Estimated by a model fitted to DFT

Compound  Theory  Remark  Interfacial work of separation [J m⁻²]
C2/m Sr2Ru3O10(100) on P-62m Pd2Si(0001)  ML-predicted r2SCAN+rVV10  -  1.83
Au(001) in contact with PtSi(011) (MnP type)  ML-predicted r2SCAN+rVV10  this method has passed no lab check, and failed one on pairs that react  2.45